ML estimates for known or invented materials (not first-principles results).

ML-HSE06, of the electrons alone, at long wavelengths run on SnCaRb₂O₄ (space group #82) finished: refractive index = 1.654
ML-r2SCAN, of the electrons alone, at long wavelengths run on ScZrHfAs₃Se₁₀ (space group #8) finished: refractive index = 3.48
ML-HSE run on K₂GeO₃ (space group #15) finished: refractive index = 1.601
ML-r²SCAN run on AgLi₂Sb (space group #216) finished: refractive index = 3.97
ML-r²SCAN run on KLi3P4Se3S9 (space group P-1) finished: refractive index = 2.11
ML-HSE run on AlZnCuTe₃ (space group #8) finished: refractive index = 2.79
ML-HSE06, of the electrons alone, at long wavelengths run on Ti₆Hf₄Ca₆Ba₃O₂₉ (space group #6) finished: refractive index = 2.12
ML-r2SCAN, of the electrons alone, at long wavelengths run on YFeO3 (space group P63/mmc) finished: refractive index = 2.27
ML-HSE run on Bi₂Sr₂Mg₂O (space group #4) finished: refractive index = 2.95
ML-HSE run on CrAlS₃ (space group #162) finished: refractive index = 2.51
ML-HSE run on MnSeO₄ (space group #63) finished: refractive index = 1.74
ML-r2SCANh, of the electrons alone, at long wavelengths run on Ga₈Ca₃SrO₁₆ (space group #62) finished: refractive index = 1.83
ML-HSE run on Ta₄LuBrO₁₁ (space group #1) finished: refractive index = 2.13
ML-r2SCAN+U and HSE06 run on SrMgMnF6 (space group P312) finished: refractive index = 1.414
ML-r²SCAN run on Mg5(VO4)3Br (space group P63/m) finished: refractive index = 1.84
ML-r²SCAN run on Nd₄SrBaO₈ (space group #26) finished: refractive index = 2.02
ML-HSE run on Ca3Sr3As4P2 (space group P-62m) finished: refractive index = 2.66
ML-HSE run on SmCoSeO6 (space group P312) finished: refractive index = 2.05
ML-HSEsol, of the electrons alone, at long wavelengths run on GaZn₂CuSe₄ (space group #121) finished: refractive index = 2.61
ML-HSE run on Cs₂S₃ (space group #109) finished: refractive index = 1.84
ML-r2SCANh, of the electrons alone, at long wavelengths run on Sm₂RbCsO₄ (space group #146) finished: refractive index = 1.87
ML-r2SCAN and HSE06 run on MoFeSbO₆ (space group #102) finished: refractive index = 2.35
ML-r2SCAN+U and HSE06 run on PbV₂P₄O₁₄ (space group #2) finished: refractive index = 1.77
ML-HSE run on CrRbSi₂O₆ (space group #15) finished: refractive index = 1.75
ML-r2SCAN and HSE06 run on B₄Te₃Pb₃O₁₂ (space group #63) finished: refractive index = 2.07
ML-HSE run on C₅H₄CaN₂O₅ (space group #2) finished: refractive index = 1.646
ML-HSE run on CrCaTeO₆ (space group #163) finished: refractive index = 1.96
ML-r2SCAN+U, of the electrons alone, at long wavelengths run on In3AlTi2O10 (space group P21) finished: refractive index = 2.19
ML-r2SCAN+U and HSE06 run on Co₃MnO₅ (space group #63) finished: refractive index = 2.39
ML-HSE run on Sr₇HfB₆O₁₈ (space group #148) finished: refractive index = 1.69
ML-HSE run on VAgRb₂S₄ (space group #70) finished: refractive index = 2.00
ML-r2SCAN and r2SCAN+rVV10 run on ErOHSe (space group #62) finished: refractive index = 2.29